Estimates for ideal, clean interfaces

P63/mmc AuSn(10-11) on Pm-3m SrHg(110) | ML-r2SCAN+rVV10 | work per unit area to separate the interface into two free surfaces: 1.75 J/m²
Cmcm ZrSi(010) on Ima2 Ba2In2O5(100) | ML-r2SCAN+rVV10 (remark: this method failed a lab check: work of separation) | work per unit area to separate the interface into two free surfaces: 2.12 J/m²
Pm-3m TmIn3(100) grown on I4/mmm OsAl2(001) | ML-r2SCAN+rVV10 (remark: this method failed a lab check: work of separation) | work per unit area to separate the interface into two free surfaces: 2.56 J/m²
Pnma TiB(101) grown on P63/mmc MoS2(0001) | ML-r2SCAN+rVV10 (remark: this method failed a lab check: work of separation) | work per unit area to separate the interface into two free surfaces: 2.19 J/m²